Estimates, from a fitted model

Columns: ML-estimated static dielectric constant; ML-estimated bulk modulus K [GPa]; ML-estimated heat conductivity [W/(m K)]; ML-estimated volume per atom [Å^3]
Cr$_2$P$_3$O$_{12}$: 7.2, 57, 5.6, 11.8
NaTbO$_2$: 13.3, 95, 4.65, 14.0
Ni$_3$(NO$_4$)$_2$: 6.3, 84, 3.96, 10.2
PrGaSe3: 16.8, 58, 0.89, 25
NaVZnO$_4$: 8.1, 61, 2.34, 13.4
Ba$_{1.4}$Sr$_{0.6}$ZnGe$_2$S$_7$: 9.5, 41.3, 0.88, 25
KCrF$_4$: 6.1, 51, 2.34, 14.4
Ba$_{1.92}$Nd$_{0.04}$Ce$_{0.04}$MgGe$_{1.96}$Si$_{0.04}$O$_7$: 8.8, 85, 1.98, 16.1